These calculated values have been blurred a little, so none is exact.

The entry for the GaSb–AlGaSb (Al content 87.5%) heterointerface, strained to Al0.875Ga0.125Sb (001) records the approximate HSE06 with spin–orbit coupling conduction band offset (Al0.875Ga0.125Sb relative to GaSb) as about 0.71 eV.
Q: What is the approximate HSE06 with spin–orbit coupling conduction band offset (AlAs relative to GaAs0.875P0.125) for the GaAsP (P content 12.5%)–AlAs heterointerface, strained to GaAs (001)? A: 0.3 eV.
Question: For the InAs–InAlAs (In content 56.25%) heterointerface, strained to InAs (001), what is the conduction band offset (In0.5625Al0.4375As relative to InAs) in approximate HSE06 with spin–orbit coupling? Answer: 0.39 eV.
What does approximate HSE06 with spin–orbit coupling give for the conduction band offset (AlAs0.0625P0.75Sb0.1875 relative to ZnS0.5Te0.5) of ZnS0.5Te0.5/AlAs0.0625P0.75Sb0.1875 on Ge(110) (remark: this method failed a lab check: barrier for electrons)? -0.41 eV.
If you need the conduction band offset (LaGa0.5Sc0.5O3 relative to KNbO3) for the KNbO3–LaGa0.5Sc0.5O3 heterointerface, strained to SrTiO3 (001) (remark: this method failed a lab check: barrier for electrons), approximate dielectric-dependent hybrid with spin–orbit coupling gives about 3.85 eV.
Evaluating the conduction band offset (GaAs relative to In0.5625Al0.4375As0.25P0.75) for the In0.5625Al0.4375As0.25P0.75–GaAs heterointerface, strained to GaAs (001) with approximate HSE06 with spin–orbit coupling gives -0.15 eV.
In this work, the conduction band offset (InSb relative to In0.625Al0.1875Ga0.1875Sb) for the In0.625Al0.1875Ga0.1875Sb–InSb heterointerface, strained to InSb (001) at the approximate HSE06 with spin–orbit coupling level is -0.20 eV.
Going by approximate HSE06 with spin–orbit coupling, the conduction band offset (GaAs0.8125P0.1875 relative to In0.6875Ga0.3125P) for the InGaP (In content 68.75%)–GaAsP (P content 18.75%) heterointerface, strained to GaAs (001) should be about 0.11 eV.
Entry for Al0.5625Ga0.4375N/In0.125Al0.125Ga0.75N on GaN(0001): approximate HSE06 with spin–orbit coupling conduction band offset (In0.125Al0.125Ga0.75N relative to Al0.5625Ga0.4375N) = about -0.93 eV.
Going by approximate HSE06 with spin–orbit coupling, the conduction band offset (GaAs0.5625P0.0625Sb0.375 relative to In0.875Ga0.125As) for the InGaAs (In content 87.5%)–GaAs0.5625P0.0625Sb0.375 heterointerface, strained to InP (001) should be 0.51 eV.
Applied to the InAsSb (Sb content 87.5%)–InSb heterointerface, strained to InAs0.125Sb0.875 (110) (remark: a layer has next to no gap), approximate HSE06 with spin–orbit coupling gives the conduction band offset (InSb relative to InAs0.125Sb0.875) as about 0.18 eV.
Going by approximate HSE06 with spin–orbit coupling, the conduction band offset (Si0.25Ge0.75 relative to Ge) for the Ge–SiGe (Ge content 75%) heterointerface, strained to Ge (110) should be about 0.0 eV.
If you need the conduction band offset (CdTe relative to Hg0.6875Cd0.3125Se0.1875Te0.8125) for the Hg0.6875Cd0.3125Se0.1875Te0.8125–CdTe heterointerface, strained to CdS0.0625Te0.9375 (110) (remark: a layer has next to no gap), approximate HSE06 with spin–orbit coupling gives 0.94 eV.
